Predictions of a model fitted to DFT for known or invented materials (not simulated directly).

Calculations on Sr10Ag3Ge15Rh2 [R-3m] with ML-r2SCAN yield an Im ε_inter at ħω = 0.5 eV of 34.1. Calculations on CaY4Zn2GePt5 [Immm] with ML-r2SCAN yield an Im ε_inter at ħω = 0.5 eV of 68. With ML-r2SCAN, we obtain for Sc2Ge3 [P4/mbm] an Im ε_inter at ħω = 0.5 eV of 67. With ML-r2SCAN, we obtain for Y2CrAl10 [P-4m2] an Im ε_inter at ħω = 0.5 eV of 65. Calculations on ThNi2 [P63/mmc] with ML-r2SCAN yield an Im ε_inter at ħω = 0.5 eV of 79. With ML-r2SCAN, we obtain for Co2PdSi4 [R-3m] an Im ε_inter at ħω = 0.5 eV of 34.2. Calculations on PtAu4Sn [Pmmm] with ML-r2SCAN yield an Im ε_inter at ħω = 0.5 eV of 72. With ML-r²SCAN+rVV10, we obtain for LiNi12O13 [R-3] an Im ε_inter at ħω = 0.5 eV of 15.3. With ML-r2SCAN, we obtain for Ba2ThZn4Ir13 [Pn-3m] an Im ε_inter at ħω = 0.5 eV of 83. With ML-r2SCAN, we obtain for Ti2Ga3Co [R-3m] an Im ε_inter at ħω = 0.5 eV of 54. Calculations on orthorhombic Y3Ge5 with ML-r2SCAN yield an Im ε_inter at ħω = 0.5 eV of 53. With ML-r2SCAN, we obtain for Mg3Hf2Pt2 [R-3m] an Im ε_inter at ħω = 0.5 eV of 42.9. With ML-r2SCAN, we obtain for LaCuNbIn [F-43m] an Im ε_inter at ħω = 0.5 eV of 51. With ML-r²SCAN+rVV10, we obtain for RbBi [P4/mmm] an Im ε_inter at ħω = 0.5 eV of 1.94. Calculations on La2MgCu4Y3 [P-4m2] with ML-r2SCAN yield an Im ε_inter at ħω = 0.5 eV of 87. Calculations on Cr4N [Pm-3m] with ML-r2SCAN yield an Im ε_inter at ħω = 0.5 eV of 34.7. Calculations on Ra3Na2Cu6Sb2Br5F18 [P3] with ML-r2SCAN yield an Im ε_inter at ħω = 0.5 eV of 0.55. Calculations on ordered Mg0.5Zn0.5Rh2Al [P4/mmm] with ML-r2SCAN yield an Im ε_inter at ħω = 0.5 eV of 24.2. Calculations on La16Te3PSe8N4 [Cm] with ML-r²SCAN+rVV10 yield an Im ε_inter at ħω = 0.5 eV of 37.0. Calculations on LiRh6In5 [P2/m] with ML-r2SCAN yield an Im ε_inter at ħω = 0.5 eV of 21.9. With ML-r2SCAN, we obtain for BaIrSbGa2 [P4/mmm] an Im ε_inter at ħω = 0.5 eV of 9.8. With ML-r²SCAN+rVV10, we obtain for YCr2As3 [P63/mcm] an Im ε_inter at ħω = 0.5 eV of 24.2. Calculations on Sc4Nb4Zn4SnBi2Sb [Cm] with ML-r2SCAN yield an Im ε_inter at ħω = 0.5 eV of 41.7. With ML-r²SCAN+rVV10, we obtain for Mg3SnO [Pm-3m] an Im ε_inter at ħω = 0.5 eV of 3.12. With ML-r2SCAN, we obtain for LaY3Mg4Cu8Ni4 [P222] an Im ε_inter at ħω = 0.5 eV of 105. With ML-r2SCAN, we obtain for Co2NiIr3 [P3m1] an Im ε_inter at ħω = 0.5 eV of 152. Calculations on ordered Hf0.5Ti0.5Mn [I4/mmm] with ML-r2SCAN yield an Im ε_inter at ħω = 0.5 eV of 54. With ML-r2SCAN, we obtain for PdAuTe4 [P2/m] an Im ε_inter at ħω = 0.5 eV of 72. Calculations on Ni2TaSi [P63/mmc] with ML-r2SCAN yield an Im ε_inter at ħω = 0.5 eV of 16.0. With ML-r²SCAN+rVV10, we obtain for Ba3CuAs4 [Immm] an Im ε_inter at ħω = 0.5 eV of 4.33. Calculations on La5Nb3O [I4/mcm] with ML-r2SCAN yield an Im ε_inter at ħω = 0.5 eV of 92. Calculations on LaAuAl [Pnma] with ML-r2SCAN yield an Im ε_inter at ħω = 0.5 eV of 61.